# Values estimated by a neural network for real and hypothetical materials (not first-principles results)

compound	symmetry	case	method	result
BaY2O4	Pnma	-	ML-r2SCAN meta-GGA	orientation-averaged linear expansion coefficient α(300 K) 9.7 ppm/°C
TiSiGa	P63/mmc	(11-21) surface	ML-r2SCAN meta-GGA	γ_surf 1.17 J m⁻²